Approximate values from a learned model (not calculations)

ML-HSE06 gives PaH9C8N2O2 (P-1) an ε_∞ of 3.09. ML-HSE06 predicts that the yttrium hafnium fluoride YHfF7 (P2_1) has an ε_∞ of 2.10. ML-r2SCAN+U and HSE06 predicts that SrSc2As4O14 (C2/c) has an ε_∞ of 2.96. ML-r2SCAN+U and HSE06 gives MnMoO3(SeO3)·H2O (P-1) an ε_∞ of 3.66.